Approximate values: calculated results with some random noise added.

Approximate PBE0 binding energy (positive if they attract) (Hf_La(-1) + H_i(-1) → Hf_La–H_i(-2)) for the (Hf_La–H_i) defect complex in hexagonal La2O3 (P-3m1) (remark: a level of Hf_La–H_i(-2) may be missing): about 0.01 eV.
When the (Cl_S–P_S) defect complex in 2H-MoS2 is treated with approximate r2SCAN, the binding energy (positive if they attract) (Cl_S(0) + P_S(-1) → Cl_S–P_S(-1)) is about 0.1 eV.
With exchange and correlation described by approximate HSE06, the binding energy (positive if they attract) (Si_C(0) + Sn_C(0) + 2 e⁻ → Si_C–Sn_C(-2)) for Si on C's site next to Sn on C's site in C (Fd-3m) (remark: Si_C–Sn_C(-2) may not be converged) is about -1.81 eV.
For a system consisting of the (Al_Zn–H_i) defect complex in ZnSe, the approximate r2SCAN binding energy (positive if they attract) (Al_Zn(+1) + H_i(-1) → Al_Zn–H_i(0)) is about 0.6 eV.
Result for the (C_O–Ti_Hf) defect complex in ferroelectric orthorhombic HfO2 (remark: the host may rearrange around C_O–Ti_Hf(+4); the host may rearrange around C_O(+4)), approximate r2SCAN level, binding energy (positive if they attract) (C_O(+4) + Ti_Hf(0) → C_O–Ti_Hf(+4)): 1.18 eV.
With the approximate HSE06 functional, the binding energy (positive if they attract) (Fermi level at the host's own trapped hole's level) for C on O's site next to Ti on Hf's site in HfO2 (Pca21) (remark: the host may rearrange around C_O–Ti_Hf(+6); C_O–Ti_Hf(+6) may not be converged; the host may rearrange around C_O(+6); C_O(+6) may not be converged; the host may rearrange around Ti_Hf(+2)) works out to 0.49 eV.
Here the binding energy (positive if they attract) (W_Hf(+2) + O_i(0) → W_Hf–O_i(+2)) for the (W_Hf–O_i) defect complex in HfZrO4 (Pc, alloy in an ordered configuration) is given by approximate HSE06 as -0.1 eV.
